Estimates, from a fitted model

For each compound: ML-estimated ε_0; ML-estimated band gap [electron volts]; ML-estimated highest phonon frequency [cm⁻¹]; ML-estimated volume per atom [Å³]
Ba₂La₂Mo₂O₁₂Zn: 21.7 3.09 847 13.87
K0.94Na0.06I: 5.2 5.89 121 43.4
SmH₆C₃O₉: 5.8 4.48 3113 10.35
La2Yb2Cr2W2O15: 21.3 2.90 860 12.21
B₂O₆PtZr: 11.0 3.17 1251 10.31
As₄O₉ (R3̄): 8.6 4.39 1012 12.98
Ce2ZnWO6 (P21/c): 20.8 1.35 693 12.72
CsF₀.₂₄I₂.₇₆: 7.2 1.58 234 45.5
SrTe₀.₆Sn₀.₄O₃ (P4mm): 16.9 3.53 735 14.84
CaAl0.16Co0.92Si1.9Ge0.02O6: 8.4 3.95 1055 11.11
lead cadmium fluoride Pb₀.₈Cd₀.₂F₂ (Fm3̄m): 24.5 5.45 359 16.25
As₉N₂₅P₆: 9.1 3.36 1231 12.76
Li4Be3P3ClS12: 6.9 3.73 677 19.72
Sn₀.₃₁Ge₀.₆₉Te: 77 0.52 140 28.8
SrNbHO4 (P4322): 18.3 4.17 1959 12.76
BiSc3O6 (Cmmm): 24.8 3.41 724 12.72
CGe: 10.1 2.58 772 11.92
lithium potassium tungsten oxide Li₁.₃K₀.₇WO₄: 5.8 5.18 958 15.38
strontium tin fluoride Sr₃SnF₁₀: 8.5 7.66 552 14.33
lutetium ytterbium oxide Lu₁.₉₁Yb₀.₀₉O₃: 12.5 5.61 642 14.08
LaCuS₀.₉Se₀.₁O: 18.1 3.03 469 17.09
GeO₈Pr₂Tm₂: 16.2 4.79 740 13.90
C₂Dy₂NiO₉Pb: 19.6 3.58 1414 11.82
Ba₂HoNbCe₀.₀₁₆₂Sm₀.₀₀₁₈O₆.₀₄ (Fm3̄m): 40.5 3.80 808 15.03
H₅Sb: 6.4 5.70 2329 15.26
Sr₀.₅Ba₁.₅GdNbO₆: 40.2 4.02 770 15.08
lead zirconium titanium oxide PbZr₀.₂₄Ti₀.₇₆O₃: 149 3.78 782 13.20
lithium silver molybdenum oxide Li₀.₈₇Ag₁.₁₃MoO₄: 8.5 3.28 892 13.38
NaSc(SO4)2: 7.5 6.02 1249 12.91
As₂Gd₂O₁₀Zr: 12.9 5.16 872 13.18
Ba₂Nb₂O₁₂Sn₂Zn: 23.2 3.47 839 13.34
NiNa2Ti2Si4O14: 9.4 3.27 1066 11.41